Estimated by a model fitted to DFT

We ran surrogate HSE06 on P on C's site next to interstitial Mn in diamond (remark: shallow levels aren't counted) and found that its +3/+2 ionization level above the VBM is 0.85 eV. When the B_Si-F_i complex in 4H-SiC is calculated with surrogate HSE06, the binding energy (positive if they attract) (B_Si(-1) + F_i(+1) → B_Si–F_i(0)) is 1.92 eV. We ran ML-HSE06 on an interstitial N atom directly beside As at a site normally held by O in rutile TiO2 (P42/mnm) and found that its fixed-charge binding energy for As_O(+1) + N_i(+1) → As_O–N_i(+2) is 1.07 eV. We ran ML-HSE06 on cadmium replacing a hafnium atom beside an Al_Hf substitution in m-HfO2 and found that its binding energy (positive if they attract) (Fermi level at the conduction band's bottom) is -0.1 eV. When Zr substituting for W and a single Se vacancy side by side in 2H-WSe2 (P63/mmc) is calculated with ML-HSE06, the energy gain upon Zr_W(0) + v_Se(0) → Zr_W–v_Se(0) is 0.48 eV. We ran ML-estimated HSE06 on Al_int with charge +1 in In2O3 (Ia-3) (bixbyite) and found that its migration barrier is 1.46 eV. When a nearest-neighbor pair of a Mn atom at an interstitial site and interstitial Mn in silicon is calculated with estimated HSE06 (remark: shallow levels aren't counted), the transition level above valence band (+1/0) is 0.87 eV. When the C_O-Ge_Y complex in cubic Y2O3 is calculated with surrogate HSE06 (remark: shallow levels aren't counted), the ε(+3/+1) above the valence band maximum is 3.01 eV.